Predictions of a model fitted to DFT for possibly hypothetical materials

ML-r²SCAN+rVV10 with HSE06 band edges gives monolayer Bi2Te3 on Ag(100) (remark: this method failed a lab check) a barrier height Φ_Bn of -0.81 eV.
ML-r²SCAN+rVV10 with HSE06 band edges predicts that Sc (0001)/PtTe2 monolayer (remark: this method failed a lab check) has a barrier height Φ_Bn of 1.00 eV.
ML-r²SCAN+rVV10 with HSE06 band edges gives Cu3Au (111)/GaSe monolayer (remark: this method failed a lab check) a barrier height Φ_Bn of 0.77 eV.
ML-r²SCAN+rVV10 with HSE06 band edges gives MoSi2 (110)/MoTe2 monolayer (remark: this method failed a lab check) a barrier height Φ_Bn of 0.51 eV.
ML-r²SCAN+rVV10 with HSE06 band edges gives monolayer GaSe on Sb(0001) (remark: this method failed a lab check) a barrier height Φ_Bn of 0.80 eV.
ML-r²SCAN+rVV10 with HSE06 band edges gives monolayer ZrSe3 on TiS2 (remark: this method failed a lab check) a barrier height Φ_Bn of 1.04 eV.
ML-r²SCAN+rVV10 with HSE06 band edges predicts that monolayer HfS2 on PtTe (remark: this method failed a lab check) has a barrier height Φ_Bn of 0.28 eV.
ML-r²SCAN+rVV10 with HSE06 band edges predicts that monolayer α-In2Se3 (octahedral In down) on Ni(111) (remark: this method failed a lab check) has a barrier height Φ_Bn of -0.32 eV.
ML-r²SCAN+rVV10 with HSE06 band edges predicts that Al (110)/WSSe monolayer (Se side down) (remark: this method failed a lab check) has a barrier height Φ_Bn of 0.69 eV.
ML-r²SCAN+rVV10 with HSE06 band edges gives Sn (100)/Bi2Te3 monolayer (remark: this method failed a lab check) a barrier height Φ_Bn of -0.65 eV.
ML-r²SCAN+rVV10 with HSE06 band edges predicts that V (100)/MoSSe monolayer (Se side down) (remark: this method failed a lab check) has a barrier height Φ_Bn of 1.07 eV.
ML-r²SCAN+rVV10 with HSE06 band edges gives CoSi2 (110)/WSe2 monolayer (remark: this method failed a lab check) a barrier height Φ_Bn of 0.86 eV.
ML-r²SCAN+rVV10 with HSE06 band edges predicts that monolayer PtS2 on NiSi2(110) (remark: this method failed a lab check) has a barrier height Φ_Bn of 0.90 eV.
ML-r²SCAN+rVV10 with HSE06 band edges predicts that IrTe2/α-In2Se3 monolayer (tetrahedral In down) (remark: this method failed a lab check) has a barrier height Φ_Bn of 0.96 eV.
ML-r²SCAN+rVV10 with HSE06 band edges predicts that Au (100)/PtTe2 monolayer (remark: this method failed a lab check) has a barrier height Φ_Bn of 0.79 eV.
ML-r²SCAN+rVV10 with HSE06 band edges gives Sb (01-12)/SnO monolayer (remark: this method failed a lab check) a barrier height Φ_Bn of 1.90 eV.
ML-r²SCAN+rVV10 with HSE06 band edges gives In (101)/SnO monolayer (remark: this method failed a lab check) a barrier height Φ_Bn of 1.57 eV.
ML-r²SCAN+rVV10 with HSE06 band edges predicts that Zr (0001)/MoTe2 monolayer (remark: this method failed a lab check) has a barrier height Φ_Bn of 0.58 eV.
ML-r²SCAN+rVV10 with HSE06 band edges predicts that Hf (0001)/phosphorene monolayer (remark: this method failed a lab check) has a barrier height Φ_Bn of 0.79 eV.
ML-r²SCAN+rVV10 with HSE06 band edges predicts that Mo (100)/MoSe2 monolayer (remark: this method failed a lab check) has a barrier height Φ_Bn of 0.75 eV.
ML-r²SCAN+rVV10 with HSE06 band edges gives NbS2/ZrSe2 monolayer (remark: this method failed a lab check) a barrier height Φ_Bn of 1.05 eV.
ML-r²SCAN+rVV10 with HSE06 band edges predicts that NiSi2 (111)/PbI2 monolayer (remark: this method failed a lab check) has a barrier height Φ_Bn of 0.23 eV.
ML-r²SCAN+rVV10 with HSE06 band edges gives NiSi2 (111)/α-In2Se3 monolayer (octahedral In down) (remark: this method failed a lab check) a barrier height Φ_Bn of -0.44 eV.
ML-r²SCAN+rVV10 with HSE06 band edges predicts that Ru (10-11)/antimonene monolayer (remark: this method failed a lab check) has a barrier height Φ_Bn of 0.95 eV.